Estimated by a model fitted to DFT

{"compound": "P63/mmc Hf(10-10) on P63/mmc Ti(10-10)", "method": "estimated r²SCAN+rVV10", "work of separation [J/m²]": 3.93}